Machine-learning estimates, not calculations

Calculations on the Cd(0001)–BaO-terminated BaTiO₃(001) (cubic perovskite type) interface with ML-estimated r2SCAN+rVV10 (remark: this method failed a lab check: a work of adhesion's change between two substrates) yield a W_sep of 0.5 J/m^2.
With ML-estimated r2SCAN+rVV10, we obtain for the Y₂C₃(100)/BaTe₃(001) interface (remark: this method failed a lab check: work of separation) a W_sep of 2.3 J/m^2.